Properties predicted by machine learning for materials that may not exist (not first-principles results)

* melt-quenched amorphous gallium silicon oxynitride (Si/(Ga+Si) = 0.12, N/(N+O) = 0.64): ML-r2SCAN+rVV10 (remark: a learned potential made the glass) Young's modulus of elasticity 148 GPa
* Tb2HfIn4Ni in Cmcm: ML-r2SCAN, quasi-harmonic to first order mean linear thermal expansion coefficient at room temperature from r2SCAN 13.1 ppm/°C
* CaPb3 on a Si(111) substrate, with Te segregated at the interface: ML-r2SCAN with HSE06 band edges (remark: this method failed a lab check) E_c − E_F at the interface 0.43 eV
* monoclinic BaSi2O5, (1 0 -1) slab, from the bulk band edges: ML-r²SCAN IP 7.36 eV
* ZrMn2 in I4_1/amd: ML-r²SCAN incompressibility 79 GPa
* melt-quenched amorphous Mg0.3Si0.12Te0.2Se0.38: ML-r2SCAN with HSE06's shift (remark: a learned potential made the glass; this method failed a lab check) estimated Tauc optical gap 2.19 eV
* Rb5O2 in C2/c, (0 0 1) slab: ML-r2SCAN+rVV10 work function 2.01 eV
* Pd, silicon dissolved at low concentration: ML-r²SCAN E_sol relative to the pure solute element -1.83 eV
* YTa2Fe2 in I4/mmm, interstitial Fe diffusion, path: the easiest: ML-r2SCAN on a learned potential's paths E_m 0.74 eV
* ReRuCdSi2 in I4mm: ML-r2SCAN, quasi-harmonic to first order mean linear thermal expansion coefficient at room temperature from r2SCAN 8.0 ppm/°C
* Ti6FeC7 in R-3: ML-r²SCAN intrinsic resistivity at 300 K 33.8 μΩ-cm
* Ba2Sc2Ge2Se in I4/mmm: ML-r²SCAN shear modulus G 27.2 GPa
* ZnGaCN3 in Cc, at 300 kelvin: ML-r²SCAN isotope-pure lattice thermal conductivity (LTC) 18.9 W/(m·K)
* cubic CdSe(110) on cubic LiZnN(110): ML-r2SCAN+rVV10 with HSE06 band edges band offset VBM(CdSe) − VBM(LiZnN) -0.59 eV
* CoRh2 in P-6m2: ML-r²SCAN shear modulus G 111 GPa
* Ir in Fm-3m, zirconium dissolved at low concentration: ML-r²SCAN E_sol relative to the pure solute element -2.32 eV
* I4/mmm TiGa3(112) on R-3m GaGeTe(0001): ML-r2SCAN+rVV10 (remark: this method failed a lab check) work of separation W_sep 0.49 J m⁻²
* SrSc2O2 in Pmmn: ML-r²SCAN estimated band gap 0.00 eV
* ordered Sr0.6Ca0.4O in P-3m1: ML-r2SCAN+U incompressibility 101 GPa
* Ca2MgH6 in Pm: ML-r²SCAN electron band mass 0.82 mₑ
* amorphous Ti53Mg47 oxynitride with 36% N: an ML model of a learned potential volumetric mass density 3.91 g/cm³
* Y3AlS6 in Pbca: ML-r2SCAN+rVV10 electron band mass 0.96 mₑ
* Li2CaPaS4 in I-4m2, V_Pa, in the growth limit that most favours this defect: ML-r2SCAN+rVV10 with HSE06 band edges (remark: further charges may be stable) defect formation energy with E_F halfway between the VBM and CBM 1.36 eV
* melt-quenched amorphous Zn0.66Mg0.21Nb0.13O1.2: ML-r2SCAN+rVV10 (remark: a learned potential made the glass) volumetric mass density 5.04 g/cm³